Crystal & Symmetry & System & Theory & Remark & Transition level below conduction band (+1/0) [eV] \\
\hline
BaCa₂MgSi₂O₈ & P3̄, No. 147 & carbon substitutional on oxygen (CO) & ML-hybrid DFT (HSE06) & further charges may be stable & 4.23 \\